Estimates for ideal, clean interfaces

| Compound | Theory | Remark | Work of separation per unit area [J/m2] |
|---|---|---|---|
| Fm-3m Au(100) on Fm-3m SrCl2(110) | ML-r2SCAN+rVV10 | this method failed a lab check: work of separation | 0.53 |
| Fm-3m Ca(110) on Pnma LaRhO3(110) | ML-r2SCAN+rVV10 | this method failed a lab check: work of separation | 3.82 |